Within an ML model of a dielectric-dependent hybrid with spin–orbit coupling, strontium stannate/sodium tantalate (substrate: CaTiO3(001)) (remark: this method failed a lab check) is found to have a valence band offset ΔEv (positive if lower in NaTaO3) of -0.20 eV.
Within ML-DFT-r2SCAN, MgVRu2 (P4/mmm) is found to have a shear modulus μ of 93 GPa.
Within ML-r2SCAN+rVV10, monolayer WSe2 on Ru(11-20) is found to have a Wad (unrelaxed) of 1.42 J m-2.
Within ML-DFT-PBEsol, Mo5 Ta1 V6 (Cmmm, no. 65) is found to have an estimated band gap Eg of 0.00 eV.
Ca1 P3 (C2/m, no. 12) was studied in ML-r2SCAN, quasi-harmonic to first order, where its mean linear thermal expansion coefficient at 300 K from r2SCAN equals 12.6 ppm/°C.
Within ML-DFT-r2SCAN, an YGe/4H-SiC(000-1) stack is found to have an interfacial energy per unit area (γ_int) of 1.81 J m-2.
Within ML-r2SCAN+rVV10, amorphous Se51Sn43Zr6 oxide (remark: a learned potential made the glass) is found to have a Young's modulus (Y) of 61 GPa.
Ba1 Mo1 N4 Zr1 (P-3m1, no. 164) was studied in ML-DFT-r2SCAN, where its effective mass of a hole (m*h) equals 1.08 m₀.